Estimates from a network trained on simulations (not first-principles results).

Calculations on C14H20Cl2N4O4 [P-1] with ML-r2SCAN+rVV10 shifted to the HSE06 gap yield an index of refraction at 589 nm of 1.80. With ML-r2SCAN shifted to the HSE06 gap, we obtain for Li3TaS4 [I4/mmm] an index of refraction at 589 nm of 3.52. With ML-r2SCAN shifted to the HSE06 gap, we obtain for Na2BaPbF8 [P-1] an index of refraction at 589 nm of 1.52. Calculations on Fe19Mn13Si2Sb2O44 [Immm] with ML-r2SCAN+U shifted to the HSE06 gap yield an index of refraction at 589 nm of 2.22.